{"compound": "KHgF3", "space_group": "Pm-3m", "system": "fluorine vacancy (V_F) diffusion, ion charge: -1, path: the easiest", "method": "ML-HSE06 on a learned potential's paths", "migration energy barrier [eV]": 0.10}
{"compound": "GaAs (gallium arsenide)", "space_group": "F-43m", "system": "As_i diffusion, path: the easiest", "method": "ML-r²SCAN+rVV10 on a learned potential's paths", "migration energy barrier [eV]": 0.44}
{"compound": "Ra2Zn2OS2F2", "space_group": "I4/mmm", "system": "F_i diffusion, ion charge: -1, path: the easiest", "method": "ML-r²SCAN on a learned potential's paths", "migration energy barrier [eV]": 0.27}
{"compound": "Sr2In2Ge4O13", "space_group": "P-1", "system": "oxygen vacancy (V_O) diffusion, ion charge: -2, path: the easiest", "method": "ML-HSE06 on a learned potential's paths", "migration energy barrier [eV]": 0.78}
{"compound": "Be13Si2P6", "space_group": "I-43m", "system": "Si migration by the vacancy mechanism, charge: 3, path: the easiest", "method": "ML-r²SCAN+rVV10 on a learned potential's paths", "migration energy barrier [eV]": 1.98}
{"compound": "CrZn7", "space_group": "Fm-3m", "system": "Zn migration by the interstitial mechanism, path: the easiest", "method": "ML-r²SCAN on a learned potential's paths", "migration energy barrier [eV]": 0.01}
{"compound": "Y2CrO6", "space_group": "I-42m", "system": "oxygen vacancy (V_O) diffusion, ion charge: -2, path: the easiest", "method": "ML-HSE06 on a learned potential's paths", "migration energy barrier [eV]": 0.51}
{"compound": "Ca2MgZn", "space_group": "P4/mmm", "system": "Zn_i diffusion, path: the easiest", "method": "ML-r²SCAN on a learned potential's paths", "migration energy barrier [eV]": 0.27}
{"compound": "Sr6Ge7O19", "space_group": "I-42m", "system": "oxygen vacancy (V_O) diffusion, path: the easiest", "method": "ML-r²SCAN on a learned potential's paths", "migration energy barrier [eV]": 0.78}
{"compound": "Y3NbO7", "space_group": "Cmcm", "system": "Y migration by the vacancy mechanism, charge: 3, path: the easiest", "method": "ML-r²SCAN on a learned potential's paths", "migration energy barrier [eV]": 2.25}
{"compound": "InTaO4 (indium tantalate)", "space_group": "C2/c", "system": "oxygen vacancy (V_O) diffusion, ion charge: -2, path: the easiest", "method": "ML-HSE06 on a learned potential's paths", "migration energy barrier [eV]": 0.82}
{"compound": "Ca2Mg6Cd2Sb12P3", "space_group": "Cc", "system": "calcium vacancy (V_Ca) diffusion, ion charge: 3, path: the easiest", "method": "ML-r²SCAN on a learned potential's paths", "migration energy barrier [eV]": 1.42}
{"compound": "GaRuO4", "space_group": "P21/c", "system": "oxygen vacancy (V_O) diffusion, ion charge: -2, path: the easiest", "method": "ML-r²SCAN on a learned potential's paths", "migration energy barrier [eV]": 1.02}
{"compound": "Ba2Ti2Fe3Bi3O15", "space_group": "Pna21", "system": "oxygen vacancy (V_O) diffusion, ion charge: -2, path: the easiest", "method": "ML-HSE06 on a learned potential's paths", "migration energy barrier [eV]": 0.62}
{"compound": "Ra7SrTi8O24", "space_group": "I4mm", "system": "oxygen vacancy (V_O) diffusion, ion charge: -2, path: the easiest", "method": "ML-r²SCAN on a learned potential's paths", "migration energy barrier [eV]": 0.67}
{"compound": "Ca2In8Cu2Si9O34", "space_group": "P21212", "system": "calcium vacancy (V_Ca) diffusion, ion charge: 2, path: the easiest", "method": "ML-r²SCAN on a learned potential's paths", "migration energy barrier [eV]": 2.33}
{"compound": "Mg3BaTe4", "space_group": "P-43m", "system": "magnesium vacancy (V_Mg) diffusion, ion charge: 2, path: the easiest", "method": "ML-HSE06 on a learned potential's paths", "migration energy barrier [eV]": 0.64}
{"compound": "Hg2CdTe3", "space_group": "Cc", "system": "mercury vacancy (V_Hg) diffusion, ion charge: 1, path: the easiest", "method": "ML-HSE06 on a learned potential's paths", "migration energy barrier [eV]": 0.97}
{"compound": "Sc2TiS5", "space_group": "C2/m", "system": "Sc migration by the vacancy mechanism, charge: 1, path: the easiest", "method": "ML-r²SCAN on a learned potential's paths", "migration energy barrier [eV]": 1.14}
{"compound": "Mn2HfSe4", "space_group": "Cmmm", "system": "Se migration by the interstitial mechanism, path: the easiest", "method": "ML-HSE06 on a learned potential's paths", "migration energy barrier [eV]": 0.49}
{"compound": "Cu2ScIn", "space_group": "Fm-3m", "system": "Cu_i diffusion, path: the easiest", "method": "ML-r²SCAN on a learned potential's paths", "migration energy barrier [eV]": 0.04}
{"compound": "Ti7TaC8", "space_group": "Fm-3m", "system": "carbon vacancy (V_C) diffusion, path: the easiest", "method": "ML-r²SCAN on a learned potential's paths", "migration energy barrier [eV]": 4.39}
{"compound": "BaWO4 (barium tungstate)", "space_group": "I41/a", "system": "barium vacancy (V_Ba) diffusion, ion charge: 2, path: the easiest", "method": "ML-r²SCAN on a learned potential's paths", "migration energy barrier [eV]": 1.54}
{"compound": "MgF2 (magnesium fluoride)", "space_group": "P42/mnm", "system": "Mg_i diffusion, ion charge: 2, path: the easiest", "method": "ML-HSE06 on a learned potential's paths", "migration energy barrier [eV]": 0.57}
{"compound": "NiSiO3 (nickel metasilicate)", "space_group": "R-3", "system": "nickel vacancy (V_Ni) diffusion, ion charge: 2, path: the easiest", "method": "ML-r²SCAN on a learned potential's paths", "migration energy barrier [eV]": 1.84}
{"compound": "Sm2Mo2C3", "space_group": "C2/m", "system": "C migration by the vacancy mechanism, path: the easiest", "method": "ML-r²SCAN on a learned potential's paths", "migration energy barrier [eV]": 2.73}
{"compound": "BaHg3ZnTe5", "space_group": "P212121", "system": "zinc vacancy (V_Zn) diffusion, ion charge: 2, path: the easiest", "method": "ML-HSE06 on a learned potential's paths", "migration energy barrier [eV]": 1.24}
{"compound": "Ga3AlP4", "space_group": "P-43m", "system": "Al_i diffusion, ion charge: 3, path: the easiest", "method": "ML-HSE06 on a learned potential's paths", "migration energy barrier [eV]": 1.31}
{"compound": "Rh3N", "space_group": "P6322", "system": "N_i diffusion, path: the easiest", "method": "ML-r²SCAN on a learned potential's paths", "migration energy barrier [eV]": 1.63}
{"compound": "Cs2Rb4ZrS7", "space_group": "Cmcm", "system": "Zr_i diffusion, ion charge: 2, path: the easiest", "method": "ML-HSE06 on a learned potential's paths", "migration energy barrier [eV]": 1.04}
{"compound": "Ca3Fe2O5Br2", "space_group": "I4/mmm", "system": "iron vacancy (V_Fe) diffusion, ion charge: 2, path: the easiest", "method": "ML-HSE06 on a learned potential's paths", "migration energy barrier [eV]": 1.63}
{"compound": "ScNi2In", "space_group": "Fm-3m", "system": "Ni migration by the interstitial mechanism, path: the easiest", "method": "ML-r²SCAN on a learned potential's paths", "migration energy barrier [eV]": 0.24}